Estimated by a model fitted to DFT

ML-DFT-HSE06 gives C on P's site next to In on P's site in zinc-blende InP (F-43m) an E_bind (C_{P} (q = -1) + In_{P} (q = +2) ⇌ (C_{P}-In_{P}) (q = +1), energy cost of separating the pair) of 1 eV.